compound  space group  functional  specific heat capacity at constant volume cV (T = 298 K) [J/(g K)]
NiZr2S4  C2/m  ML-r²SCAN  0.427
barium metavanadate  C2/c  ML-r²SCAN  0.496
CaMgAsO4F  C2/c  ML-r²SCAN  0.674
SrPtAl  Pnma  ML-r²SCAN  0.229
SrGaPO  P63mc  ML-r²SCAN  0.422
AgGeSnP3  Cm  ML-r²SCAN  0.343
Mg₃GaAs₃  Pnma  ML-r²SCAN  0.450
AgTe₃RuSe  Cmmm  ML-r²SCAN  0.216
Ca2PbZr3O9  Pnma  ML-r²SCAN  0.428
Co₂PdO₄  Pbca  ML-r2SCAN+U  0.455
Ba₄Ru₃O₁₀  Cmce  ML-r²SCAN  0.345
SeF₂  P2₁2₁2₁  ML-r2SCAN+rVV10  0.558